Within ML-DFT (r2SCAN), the Ga_Sb + Sb_Ga antisite pair in gallium antimonide (GaSb2) in Pa-3 (charge: 0) is found to have a formation energy of a close antisite pair of 0.9 eV. The (0001) facet of Na-Al-Ga compound Na21Al2Ga in P-31m was studied in ML-DFT (r2SCAN), where its γ_surf equals 0.2 J/m^2.